Estimates, from a fitted model

# ML-estimated mean atomic volume [Å³]; ML-estimated bulk modulus B [GPa]
Zn2FeCuCa2O6, 13.01 110
BaPr2CuS5, 23.6 63
Sr2CdSe3, 28.2 46
FeCo(VO4)(OH), 10.85 110
AlEr4S8, 22.0 80
SiH2BrF, 19.29 6.7
K3S2BrO7, 17.28 26
Ga2Se5, 25.0 26
TaPSe, 17.91 130
Ga4SiC4, 12.40 150
Ba7CeW10BrO65, 16.42 37
Na6NiS4, 21.8 32
As4BeIn3SbSi, 24.7 66
CeNi4Sn, 15.14 130
SrB4Sb2O12 (space group C2/c, monoclinic), 11.16 100
Co5(GeAs)2, 12.84 150